ML-DFT (PBEsol) gives a Nb$_{2}$GaNi$_{10}$Rh$_{5}$(40$\bar{1}$) slab in C2/m, monoclinic a surface energy per unit area of 2.46 J/m^2. ML-r2SCAN meta-GGA predicts that a CdAl$_{2}$SiP$_{4}$(130) slab in Cmcm, orthorhombic has a surface energy per unit area of 0.78 J/m^2. ML-r2SCAN meta-GGA predicts that an Y$_{3}$As$_{2}$Se(20$\bar{1}$) slab in C2/m, monoclinic has a surface energy per unit area of 0.83 J/m^2. ML-r2SCAN+rVV10 predicts that a GeSiS$_{3}$(100) slab in P2$_{1}$/c, monoclinic has a surface energy per unit area of 0.16 J/m^2.